ML estimates for real and hypothetical materials (not first-principles results):

We ran ML-r2SCAN+rVV10 on Pb(111) bonded to α-cristobalite-type SiO2(101) (remark: this method failed a lab check) and found that its effective work of adhesion min(W_sep, 2γ_metal) is 0.214 J m⁻². When ClGeAu in Pbca is calculated with ML-r²SCAN, the estimated volume deformation potential of the band gap a_V is 2.20 eV.